Estimates for ideal, clean interfaces

Calculations on tetragonal TiSb2(110) on a cubic RhSi(100) substrate with ML-estimated r2SCAN+rVV10 yield a work per unit area to separate the interface into two free surfaces of 1.96 J/m^2. With ML-estimated r2SCAN+rVV10, we obtain for orthorhombic Ti9Se2(010) on a hexagonal CdSe(10-10) substrate (remark: this method failed a lab check: work of separation) a work per unit area to separate the interface into two free surfaces of 1.23 J/m^2. Calculations on Ti(0001) on top of W2C(101) with ML-estimated r2SCAN+rVV10 (remark: this method has passed no lab check, and failed one on pairs that react) yield a reversible work per unit area to separate the interface into two free surfaces of 5.39 J/m^2. With ML-estimated r2SCAN+rVV10, we obtain for cubic VN(100) on a L21 Co2MnAl(100) substrate a work per unit area to separate the interface into two free surfaces of 4.4 J/m^2. Calculations on cubic ZrMo2(111) on a palmierite-type Sr3V2O8(0001) substrate with ML-estimated r2SCAN+rVV10 (remark: this method failed a lab check: work of separation) yield a work per unit area to separate the interface into two free surfaces of 2.08 J/m^2. Calculations on cubic Ir(100) on a rhombohedral InF3(10-14) substrate with ML-estimated r2SCAN+rVV10 (remark: this method failed a lab check: work of separation) yield a work per unit area to separate the interface into two free surfaces of 1.36 J/m^2. Calculations on Fm-3m Ag(111) on P63/mmc Ta2AlC(0001) with ML-estimated r2SCAN+rVV10 yield a work per unit area to separate the interface into two free surfaces of 3.37 J/m^2. With ML-estimated r2SCAN+rVV10, we obtain for P63/mmc NiSb(10-10) on Fm-3m LaN(100) (remark: this method failed a lab check: work of separation) a work per unit area to separate the interface into two free surfaces of 1.18 J/m^2. With ML-estimated r2SCAN+rVV10, we obtain for cubic Cu3Au(110) on a C49 ZrSi2(021) substrate a work per unit area to separate the interface into two free surfaces of 2.78 J/m^2. Calculations on Fm-3m LaSe(100) on Pnma TiSi(110) with ML-estimated r2SCAN+rVV10 yield a work per unit area to separate the interface into two free surfaces of 1.53 J/m^2. With ML-estimated r2SCAN+rVV10, we obtain for L12 CuAu3(110) on a hexagonal ZnO(11-20) substrate (remark: this method failed a lab check: work of separation) a work per unit area to separate the interface into two free surfaces of 1.41 J/m^2. With ML-estimated r2SCAN+rVV10, we obtain for I4/mcm W5Si3(101) on P4/mmm FePd(101) a work per unit area to separate the interface into two free surfaces of 3.91 J/m^2. Calculations on Pm-3m NiAl(110) on R-3c GaF3(10-14) with ML-estimated r2SCAN+rVV10 (remark: this method failed a lab check: work of separation) yield a work per unit area to separate the interface into two free surfaces of 1.5 J/m^2. Calculations on cubic Ir(111) on a rhombohedral Te4O9(0001) substrate with ML-estimated r2SCAN+rVV10 (remark: this method failed a lab check: work of separation) yield a work per unit area to separate the interface into two free surfaces of 1.29 J/m^2. With ML-estimated r2SCAN+rVV10, we obtain for Imm2 Cu2SnTe3(010) on I4/mcm Mo5Si3(101) a work per unit area to separate the interface into two free surfaces of 2.13 J/m^2. Calculations on hexagonal Dy(10-11) on a monazite-type LaVO4(010) substrate with ML-estimated r2SCAN+rVV10 (remark: this method failed a lab check: work of separation) yield a work per unit area to separate the interface into two free surfaces of 2.22 J/m^2. Calculations on Pb(111) on Ta-ended Ta2B(001) (CuAl2 structure) with ML-estimated r2SCAN+rVV10 (remark: this method has passed no lab check, and failed one on pairs that react) yield a reversible work per unit area to separate the interface into two free surfaces of 2.44 J/m^2. With ML-estimated r2SCAN+rVV10, we obtain for tetragonal Zr3Te(110) on a trigonal Cs2PtC2(10-10) substrate (remark: this method failed a lab check: work of separation) a work per unit area to separate the interface into two free surfaces of 0.51 J/m^2. With ML-estimated r2SCAN+rVV10, we obtain for A15 Nb3Te(111) on a trigonal Sb2Te(0001) substrate a work per unit area to separate the interface into two free surfaces of 2.44 J/m^2. Calculations on fcc Pt(111) on a pyroxene-type BiGaO3(100) substrate with ML-estimated r2SCAN+rVV10 (remark: this method failed a lab check: work of separation) yield a work per unit area to separate the interface into two free surfaces of 1.49 J/m^2. With ML-estimated r2SCAN+rVV10, we obtain for tetragonal TaAs(101) on a monoclinic TaSe3(001) substrate a work per unit area to separate the interface into two free surfaces of 1.09 J/m^2. With ML-estimated r2SCAN+rVV10, we obtain for CrB-type TaB(111) on an orthorhombic PbCl2(100) substrate (remark: this method failed a lab check: work of separation) a work per unit area to separate the interface into two free surfaces of 1.24 J/m^2. With ML-estimated r2SCAN+rVV10, we obtain for orthorhombic Fe3Al2Si4(010) on a hexagonal Ru(0001) substrate a work per unit area to separate the interface into two free surfaces of 4.36 J/m^2. With ML-estimated r2SCAN+rVV10, we obtain for I41/amd YVO4(110) on P4/nmm NaMgAs(001) a work per unit area to separate the interface into two free surfaces of 0.45 J/m^2.